Properties predicted by machine learning for materials that may not exist (not first-principles results)

With ML-r2SCAN+rVV10 with HSE06 band edges, we obtain for YAlO3 (100) with a Sn (100) overlayer a Schottky barrier height for electrons of 3.2 eV.
Calculations on TiAl(101) on SnO2(100) (rutile structure) with ML-r2SCAN+rVV10 with HSE06 band edges yield a Schottky barrier height for electrons of -0.6 eV.